Surrogate-model predictions

The P_Si-Sn_C pair in 4H-SiC was studied in ML-predicted HSE06, where its energy gain upon P_Si(+1) + Sn_C(+1) → P_Si–Sn_C(+2) equals 0.05 eV.

Within ML-estimated HSE06, Y at a site normally held by Hf paired with an extra N atom between lattice sites at nearest-neighbour distance in monoclinic HfO2 (P21/c) is found to have a binding energy of the pair in charge state 0 of 0.56 eV.

The first-neighbour pair formed by an extra Fe atom between lattice sites and one Fe atom in place of a host Ga atom in β-Ga2O3 was studied in ML-predicted HSE06, where its binding energy (attraction positive) for Fe_Ga(-1) + Fe_i(0) → Fe_Ga–Fe_i(-1) equals 0.43 eV.

An extra Mn atom between lattice sites next to Y on the Zr sublattice in HfZrO4 (Pc) (an ordered alloy) was studied in ML-predicted HSE06, where its binding energy (positive if they attract) (between neutral defects) equals 3.36 eV.